Neural-network predictions for known or invented materials

Sc2O3 (Pccn, orthorhombic), (110) face / ML-r2SCAN meta-GGA / IP 6.40 eV
Ca2PH (R-3m), (0001) surface / ML-r2SCAN meta-GGA / IP 3.29 eV
SiS2 (P-3m1), (0001) surface / ML-r²SCAN+rVV10 / IP 6.73 eV
NaAl2SnAs3 (R3m, rhombohedral), (11-20) face / ML-r²SCAN+rVV10 / IP 4.73 eV
K2CdSeS (P21/m), (001) surface / ML-r²SCAN+rVV10 / IP 3.89 eV
Sr2SeBr2 (P-3m1, trigonal), (0001) face / ML-r²SCAN+rVV10 / IP 6.98 eV
CaCeN2 (R-3m, rhombohedral), (10-14) face / ML-r2SCAN meta-GGA / IP 3.40 eV
ScFe3S6 (C222, orthorhombic), (101) face / ML-r2SCAN meta-GGA / IP 5.94 eV
TmNaMo2O8 (P2/c, monoclinic), (010) face / ML-r2SCAN meta-GGA (remark: 4f levels left out) / IP 7.72 eV
Be2InSi2PO10 (C2/c, monoclinic), (010) face / ML-r2SCAN meta-GGA / IP 7.62 eV
Ca2ZnO3 (P-3m1, trigonal), (0001) face / ML-r²SCAN+rVV10 / IP 5.79 eV
Zn4PSe2Br (Pc, monoclinic), (010) face / ML-r2SCAN meta-GGA / IP 5.88 eV
Ca4TiMo3N8 (P21, monoclinic), (100) face / ML-r2SCAN meta-GGA / IP 2.37 eV
Yb2TiO5 (P21/m), (001) surface / ML-r2SCAN meta-GGA / IP 5.85 eV
Y2TiO5(O2) (P-1, triclinic), (010) face / ML-r²SCAN+rVV10 / IP 5.94 eV
Mg3Te2Se (Imm2, orthorhombic), (100) face / ML-r²SCAN+rVV10 / IP 6.18 eV
CuNi9O10 (P-1, triclinic), (2-21) face / ML-r²SCAN+U / IP 4.60 eV
CaPd(PO4)2 (P-3, trigonal), (10-10) face / ML-r2SCAN meta-GGA / IP 8.14 eV
SnHg3SO6 (P212121, orthorhombic), (100) face / ML-r2SCAN meta-GGA / IP 6.69 eV
CaSrTi2O6 (Pmc21), (100) surface / ML-r2SCAN meta-GGA / IP 5.52 eV
Cs3LiF4 (C2/m, monoclinic), (10-1) face / ML-r2SCAN meta-GGA / IP 5.80 eV
Sc2Sn2O7 (P21/c, monoclinic), (111) face / ML-r2SCAN meta-GGA / IP 6.85 eV
Zn2SiS2 (Cm, monoclinic), (041) face / ML-r²SCAN+rVV10 / IP 5.41 eV
CaCuGe2O6 (C2/c, monoclinic), (100) face / ML-r2SCAN meta-GGA / IP 6.06 eV
LiMg2TaTe4 (P-42m), (001) surface / ML-r²SCAN+rVV10 / IP 4.03 eV
Ra3In2O5F2 (I4/mmm, tetragonal), (001) face / ML-r2SCAN meta-GGA / IP 3.31 eV
SnGe3S4 (Pnma, orthorhombic), (100) face / ML-r²SCAN+rVV10 / IP 5.12 eV
InGaAs2 (Pna21, orthorhombic), (100) face / ML-r²SCAN+rVV10 / IP 5.17 eV
Ca2ZnWO6 (P21/c, monoclinic), (11-1) face / ML-r2SCAN meta-GGA / IP 5.79 eV
Ca2YBiO6 (R3), (3-2-12) surface / ML-r2SCAN meta-GGA / IP 5.06 eV
MgSb2O6 (C2/c, monoclinic), (100) face / ML-r²SCAN+U+rVV10 / IP 8.06 eV
Cs4V2O3(SO4)4 (P-1), (010) surface / ML-r2SCAN meta-GGA / IP 6.41 eV